Surrogate-model predictions

a film of Pm3̄m CoAl(110) on Cmcm Zr₃AlN(010) was studied in ML-estimated r²SCAN+rVV10, where its ideal work of separation (W_sep) equals 4 J/m^2.
Within ML-estimated r²SCAN+rVV10, a film of R3̄ MgPdF₆(112̄0) on P4₂/mnm TiO₂(101) is found to have an ideal work of separation (W_sep) of 0.83 J/m^2.
Within ML-estimated r²SCAN+rVV10, CuAu(101) in contact with YF₃(001) (remark: this method failed a lab check: a work of adhesion's change between two substrates) is found to have a separation work of 0.57 J/m^2.
a film of F4̄3m TaRuSb(110) on Cc Ga₂Se₃(010) was studied in ML-estimated r²SCAN+rVV10, where its ideal work of separation (W_sep) equals 1.68 J/m^2.
a film of Fm3̄m Ni(100) on I4₁/amd Mo₂N(101) was studied in ML-estimated r²SCAN+rVV10, where its ideal work of separation (W_sep) equals 4.82 J/m^2.
Within ML-estimated r²SCAN+rVV10, a film of Pm3̄m HfRu(100) on P4₁32 Mo₃Al₂C(100) is found to have an ideal work of separation (W_sep) of 4.85 J/m^2.
Within ML-estimated r²SCAN+rVV10, Pm-3m ScPt3(100) on I-42d CuInSe2(101) (remark: this method failed a lab check: work of separation) is found to have an ideal work of separation (W_sep) of 2.02 J/m^2.
Within ML-estimated r²SCAN+rVV10, Cmcm CsCuO(100) on Pnma Sr3SiO(010) is found to have an ideal work of separation (W_sep) of 0.79 J/m^2.
Within ML-estimated r²SCAN+rVV10, Pm-3m SmRh(110) on P42/mnm CrO2(101) is found to have an ideal work of separation (W_sep) of 3.45 J/m^2.
Within ML-estimated r²SCAN+rVV10, a film of Pnma Cr₃C(010) on I4/mcm Ta₂Si(112) is found to have an ideal work of separation (W_sep) of 6.31 J/m^2.
Within ML-estimated r²SCAN+rVV10, Zn(0001) in contact with ZrSiO₄(100) (remark: this method failed a lab check: a work of adhesion's change between two substrates) is found to have a separation work of 0.57 J/m^2.
Within ML-estimated r²SCAN+rVV10, Fm-3m PaAs(100) on I-43d Y2C3(110) is found to have an ideal work of separation (W_sep) of 1.77 J/m^2.
Within ML-estimated r²SCAN+rVV10, a film of P2₁/c HfO₂(111̄) on P3̄m1 Tm₂O₂S(0001) is found to have an ideal work of separation (W_sep) of 1.54 J/m^2.
a film of P4̄m2 AlInP₂(100) [zincblende (110)] on I4/mmm Tb₂O₂Te(103) was studied in ML-estimated r²SCAN+rVV10, where its ideal work of separation (W_sep) equals 1.01 J/m^2.
a film of P3̄m1 NiTe₂(0001) on Pm3̄m LaPb₃(111) was studied in ML-estimated r²SCAN+rVV10, where its ideal work of separation (W_sep) equals 1.01 J/m^2.
Within ML-estimated r²SCAN+rVV10, a film of P6/mmm AlB₂(101̄2) on P2₁3 CoSi(100) is found to have an ideal work of separation (W_sep) of 2.92 J/m^2.
a film of Fm3̄m CaF₂(110) on C2/m MgV₂O₆(101̄) was studied in ML-estimated r²SCAN+rVV10, where its ideal work of separation (W_sep) equals 0.67 J/m^2.
P-421c Pd4S(100) on C2/m As2Te3(001) was studied in ML-estimated r²SCAN+rVV10 (remark: this method failed a lab check: work of separation), where its ideal work of separation (W_sep) equals 2 J/m^2.
Within ML-estimated r²SCAN+rVV10, Pm-3m FeNi3(111) on P3121 Te(10-10) (remark: this method failed a lab check: work of separation) is found to have an ideal work of separation (W_sep) of 2.09 J/m^2.
Pm-3n Mo3Ge(100) on Pm-3m HoTl(110) was studied in ML-estimated r²SCAN+rVV10, where its ideal work of separation (W_sep) equals 3 J/m^2.
Pd(001) on TiAl-ended Ti3AlN(001) (antiperovskite structure) was studied in ML-estimated r²SCAN+rVV10 (remark: this method has passed no lab check, and failed one on pairs that react), where its separation work equals 4.58 J/m^2.
Within ML-estimated r²SCAN+rVV10, a film of R3̄m Ti₈C₅(0001) on Pn3̄m Cu₂O(111) (remark: this method failed a lab check: work of separation) is found to have an ideal work of separation (W_sep) of 5.46 J/m^2.
Im-3m Nb(110) on P63mc InN(0001)B was studied in ML-estimated r²SCAN+rVV10 (remark: this method failed a lab check: work of separation), where its ideal work of separation (W_sep) equals 4.72 J/m^2.
Within ML-estimated r²SCAN+rVV10, P4/mmm NbRu(111) on Fm-3m Mg2Si(111) (remark: this method failed a lab check: work of separation) is found to have an ideal work of separation (W_sep) of 3.39 J/m^2.
a film of P6₃/mmc Nb₂AlC(0001) on Pnnm PtO₂(100) was studied in ML-estimated r²SCAN+rVV10 (remark: this method failed a lab check: work of separation), where its ideal work of separation (W_sep) equals 5.69 J/m^2.
P-6m2 MoP(0001) on Fm-3m Cu(100) was studied in ML-estimated r²SCAN+rVV10, where its ideal work of separation (W_sep) equals 3.96 J/m^2.
a film of Fm3̄m ThN(100) on Pm3̄m HoRh(110) was studied in ML-estimated r²SCAN+rVV10, where its ideal work of separation (W_sep) equals 2.17 J/m^2.
Ca(001) in contact with Si-terminated Mo₅Si₃(110) was studied in ML-estimated r²SCAN+rVV10 (remark: this method has passed no lab check, and failed one on pairs that react), where its separation work equals 2.18 J/m^2.
a film of P2₁2₁2₁ BeO₂H₂(011) on I4/mmm Bi₂O₂Se(112) was studied in ML-estimated r²SCAN+rVV10, where its ideal work of separation (W_sep) equals 0.43 J/m^2.
Within ML-estimated r²SCAN+rVV10, a film of P2₁ HfZrO₄(001) [ferroelectric hafnia (100)] on R3̄m BaTiF₆(101̄0) is found to have an ideal work of separation (W_sep) of 1.22 J/m^2.
a film of Cmcm TlI(001) on Fm3̄m Li₂Te(111) was studied in ML-estimated r²SCAN+rVV10, where its ideal work of separation (W_sep) equals 0.32 J/m^2.
a film of P3̄1m Ta₂N(0001) on R3̄m MgB₉N(0001) was studied in ML-estimated r²SCAN+rVV10 (remark: this method failed a lab check: work of separation), where its ideal work of separation (W_sep) equals 4.33 J/m^2.